Values estimated by a neural network for possibly hypothetical materials

Calculations on a LaSe(100) (Fm3̄m)/Ti₅Si₃(0001) (P6₃/mcm) junction with ML-r2SCAN+rVV10 yield a shortest nearest-neighbor distance across the interface of 2.53 Å. With ML-r2SCAN+rVV10, we obtain for a Fe₃Al₂Si₄(001) (Cmcm)/SrS₂(001) (I4/mcm) junction a shortest nearest-neighbor distance across the interface of 2.16 Å. With ML-r2SCAN+rVV10, we obtain for a TiO(001) (C2/m)/LiBr(110) (Fm3̄m) junction a shortest nearest-neighbor distance across the interface of 2.01 Å. Calculations on a ThRh₃(110) (Pm3̄m)/CdSe(112̄0) (P6₃mc) junction with ML-r2SCAN+rVV10 yield a shortest nearest-neighbor distance across the interface of 2.47 Å. With ML-r2SCAN+rVV10, we obtain for a Bi₂Te₂Se(0001) (R3̄m)/TiSi₂(010) (Fddd) junction, fit 3 a shortest nearest-neighbor distance across the interface of 2.71 Å. Calculations on a Nb₃B₂(100) (P4/mbm)/SnS(100) (Pnma) junction with ML-r2SCAN+rVV10 yield a shortest nearest-neighbor distance across the interface of 2.26 Å. With ML-r2SCAN+rVV10, we obtain for P4mm BaTiO3(100) on Pmc21 AlGaN2(010) [wurtzite (10-10)] a shortest nearest-neighbor distance across the interface of 1.92 Å. With ML-r2SCAN+rVV10, we obtain for a TmIn₃(110) (Pm3̄m)/CuAlO₂(011̄2) (R3̄m) junction a shortest nearest-neighbor distance across the interface of 2.21 Å. With ML-r2SCAN+rVV10, we obtain for a Li(100) (Im3̄m)/AuSn(0001) (P6₃/mmc) junction a shortest nearest-neighbor distance across the interface of 2.52 Å. With ML-r2SCAN+rVV10, we obtain for a BiCuS₂(001) (Pnma)/ZnTe(110) (F4̄3m) junction a shortest nearest-neighbor distance across the interface of 2.36 Å. With ML-r2SCAN+rVV10, we obtain for a Cu₁₅Si₄(110) (I4̄3d)/Hf₃AlN(010) (Cmcm) junction a shortest nearest-neighbor distance across the interface of 2.46 Å. Calculations on Pnma LaFeO3(100) on P42/ncm AuBr(001) with ML-r2SCAN+rVV10 yield a shortest nearest-neighbor distance across the interface of 3.03 Å.